Compound & Space group & Case & Functional & Surface energy per unit area [J/m^2] \\
\hline
(011̄) triclinic KTaW₆S₁₄ surface & P1̄, No. 2 & - & ML-r²SCAN & 0.32 \\
Ta6CN2 & P-31m & (10-11) surface & ML-GGA-PBEsol & 3.24 \\